Y3Mg4Al6Ga2Rh5O (No. 123)
functional: ML-r2SCAN
Young modulus: 142 GPa

HgZnFe2S4 (No. 121)
functional: ML-r2SCAN
Young modulus: 61 GPa

ScSeS (No. 129)
functional: ML-r2SCAN
Young modulus: 99 GPa

Pt2P7 (No. 119)
functional: ML-r2SCAN
Young modulus: 167 GPa

V3Rh3Ga2 (No. 63)
functional: ML-r2SCAN
Young modulus: 211 GPa

Y2Ni2In (No. 65)
functional: ML-r²SCAN+rVV10
Young modulus: 103 GPa

La3Y9Zn3In2Cu2 (No. 12)
functional: ML-r2SCAN
Young modulus: 69 GPa

Co2SnTe4 (No. 227)
functional: ML-r²SCAN+U
Young modulus: 53 GPa

Li3Bi3P8S26 (No. 19)
functional: ML-r2SCAN
Young modulus: 25 GPa

RaCa2Sb2 (No. 64)
functional: ML-r²SCAN+rVV10
Young modulus: 41 GPa

Zr10SePd10Pb9Bi (Pmm2)
functional: ML-r2SCAN
Young modulus: 114 GPa

HfSm6Te8 (No. 164)
functional: ML-r²SCAN+rVV10
Young modulus: 77 GPa